At the ML-r2SCAN+U level, monoclinic Cs6KLi2As3O9 (P21/m) shows an effective mass of holes of 6.4 m_e. According to ML-r²SCAN, the interface between MoB and Si(100), with segregated Mg has an interface energy of 1.54 J m-2. According to ML-r2SCAN+rVV10, rhombohedral CsPt2Te3 (cesium platinum telluride) (R-3m) has a me* of 0.31 m_e. At the ML-r²SCAN level, HfPb on amorphous HfSiO4 (remark: a learned potential made the glass) shows an unrelaxed W_sep of 0.55 J m-2. At the ML-r²SCAN level, trigonal LaGa2Ge2 (lanthanum gallium germanide) (P-3m1) shows an estimated band gap of 0.00 eV. At the ML-r²SCAN level, Na3LiMg4B4O12 (C2/c) (temperature: 300) shows a κL (avg., isotopically pure, 300 K, r2SCAN-BTE) of 2.16 W m-1 K-1. According to ML-r²SCAN, the (010) surface of In3AlO6 (Cmc21) has an E_vac − E_VBM of 6.87 eV. At the ML-r2SCAN on a learned potential's paths level, migration of the Mo vacancy in trigonal intermetallic MnMo7 (P312) (path: the easiest) shows a migration barrier Em of 1.35 eV. At the ML-r2SCAN+D3 level, amorphous SiSbTeS (atomic ratio Si:Sb:Te:S = 13:22:45:20) (remark: a learned potential made the glass) shows a formation energy E_f of -0.16 eV atom⁻¹. At the ML-r²SCAN level, a (111)-oriented surface of orthorhombic Ti2NiO6 (titanium nickel oxide) (Pbcn) shows a surface energy per unit area of 1.24 J m-2. At the ML model of a dielectric-dependent hybrid + spin-orbit coupling level, KTaO3/La0.5Y0.5ScO3 on LaAlO3(001) (remark: this method failed a lab check) shows a barrier height for holes going from KTaO3 to La0.5Y0.5ScO3 of -0.36 eV. According to ML-r2SCAN with HSE06 band edges, the interface between MoP and 3C-SiC(110) (remark: this method failed a lab check) has an n-type Schottky barrier height of 0.49 eV. At the ML-r²SCAN level, CrHf7N4 (Pm) shows an intraband plasma frequency of 2.35 eV. According to ML-HSE06, rhombohedral NaSn2(PO4)3 (R3) has an electronic contribution to the dielectric constant of 2.62. At the ML-r²SCAN level, tetragonal aluminum trifluoride (P4/nmm) shows a κL (avg., isotopically pure, 300 K, r2SCAN-BTE) of 5.4 W m-1 K-1. According to ML-HSE06 + spin-orbit coupling, the Mg0.125Cd0.875Se/Cd0.0625Zn0.9375Te interface grown on ZnSe0.1875Te0.8125(110) (remark: this method failed a lab check) has a barrier height for electrons going from Cd0.875Mg0.125Se to Zn0.9375Cd0.0625Te of 1.28 eV. At the ML-r²SCAN level, tetragonal intermetallic ScHfCu (P4/nmm) shows a formation energy of -0.10 eV atom⁻¹. According to ML-r2SCAN+rVV10 with HSE06 band edges, the tetragonal Ni3P(100)/hexagonal Li3As(10-11) interface (remark: this method failed a lab check) has an n-type Schottky barrier height of 0.29 eV. At the ML-HSE06 + spin-orbit coupling level, the ZnTe0.25S0.75/AlAs interface grown on GaAs(001) (remark: this method failed a lab check) shows a barrier height for electrons going from ZnS0.75Te0.25 to AlAs of 0.10 eV. At the ML-r²SCAN level, a (001)-oriented surface of tetragonal Cs2ZrO2F2 (I4/mmm) shows an E_vac − E_VBM of 2.84 eV. At the ML-r2SCAN+rVV10 level, amorphous In78Hf13Ge9 oxide (remark: a learned potential made the glass) shows a density ρ of 7.04 g cm⁻³. At the ML-r2SCAN+rVV10 with HSE06 band edges level, the single-layer phosphorene/PdTe2 interface (remark: this method failed a lab check) shows an n-type Schottky barrier height of 0.79 eV. According to ML-r2SCAN with HSE06 band edges, interstitial H in BF3 (Cmcm) (remark: further charges may be stable) has a (+/0) CTL above the VBM of 6.47 eV. According to ML-HSE06, a (010)-oriented surface of monoclinic yttrium pyrogermanate (P21/c) (from the bulk band edges) has an E_vac − E_VBM of 8.27 eV. According to an ML model of the study of adsorption in HSE06+D4 (starting from r2SCAN's structures), the (10-11) surface of HfPdCuAl (P-6m2) has a HSE06+D4 adsorption energy of nitrogen of -2.24 eV. According to ML-r2SCAN+rVV10, cubic CaF2(110) grown on rhombohedral Al2O3(0001), lattice match 3 (remark: this method failed a lab check) has a work of separation (WoS) of 1.76 J m-2. At the ML-r²SCAN level, Co3Ir on amorphous ZrO2 with 4.5 O/nm² between them (remark: a learned potential made the glass; this method failed a lab check) shows an effective work function (EWF) of 5.02 eV. According to ML-HSE06, a (101)-oriented surface of layered perovskite K2MgF4 (from the bulk band edges) has an E_vac − E_VBM of 8.12 eV. At the ML-r2SCAN with HSE06 band edges level, a vacancy on the P sublattice in monoclinic ordered CdSiAs1.5P0.5 (C2) (remark: further charges may be stable) shows a (0/-) CTL above the VBM of 0.64 eV. According to ML-r²SCAN, Ga on SiGe(110) has an interface energy of 0.71 J m-2. According to ML-r2SCAN+rVV10 with HSE06 band edges, P63/mmc Ti(10-11) on P4/nmm BiOCl(001) (remark: this method failed a lab check) has an n-type Schottky barrier height of 0.19 eV. According to ML-r²SCAN, monoclinic Sc3Ti4P8 (scandium titanium phosphide) (C2/m) has a formation energy of -1.33 eV atom⁻¹.